Surrogate-model predictions for real and hypothetical materials (not simulated directly).

* Ba(110) coating on Si2N2O(110): ML-r2SCAN+rVV10 with HSE06 band edges Schottky barrier height for electrons 3.1 eV
* Ga3SnGeSeS5 (space group P2/c): ML-r2SCAN and r2SCAN+rVV10 ion-clamped dielectric constant 7.4
* orthorhombic TiCr4Lu3O12 (space group #62): ML-r²SCAN G-modulus 109 GPa
* orthorhombic TiHfAs (space group #74), (110) surface plane: ML-r²SCAN surface energy σ 1.8 J/m²
* NiSi2(110)/SnSe monolayer contact: ML-r2SCAN+rVV10 with HSE06 band edges (remark: this method failed a lab check) Schottky barrier height for electrons 0.9 eV
* hexagonal GaN (gallium nitride) (space group #186), N vacancy, growth conditions most conducive to defect formation: ML-r2SCAN with HSE06 band edges (remark: further charges may be stable) formation energy with the Fermi level at midgap 1.6 eV
* Pnma MgB4(100) on P42/mnm MgTa2O6(101): ML-r2SCAN+rVV10 with HSE06 band edges valence-band offset (MgB4 minus MgTa2O6) 4.4 eV
* NiSb on ZnO(0001): ML-r2SCAN with HSE06 band edges (remark: this method failed a lab check) Schottky barrier height for electrons -0.3 eV
* Hf2MoSi2 (space group P4/mbm): ML-r2SCAN, from the Fermi surface average Drude plasma frequency 2.4 eV
* a-HfSiO4 with a crystalline IrPd metal gate: ML-r²SCAN (remark: a learned potential made the glass; this method failed a lab check) effective work function of the metal on the dielectric 5.4 eV
* cubic Bi2BaKO6 (space group #225): ML-r2SCAN+rVV10 heat of formation -1.7 eV atom⁻¹
* Rh3Bi2S2 (space group C2/m), neutral Rh vacancy, Rh-rich: ML-r²SCAN E_form 0.9 eV
* Zr2Au5 (space group Ibam): ML-r²SCAN predicted energy band gap 0.0 eV
* rhombohedral SnAl3K3O8 (space group #166): ML-HSEsol predicted energy band gap 5.4 eV
* tetragonal Y2Ge2O7(001)/tetragonal Si3Ge(110) [diamond structure (100)] heterojunction: ML-r2SCAN+rVV10 with HSE06 band edges valence-band offset (Y2Ge2O7 minus Si3Ge) -4.3 eV
* crystalline Ru3Ir on amorphous ZrO2: ML-r²SCAN (remark: a learned potential made the glass) work per unit area to separate the interface without relaxation 1.6 J/m²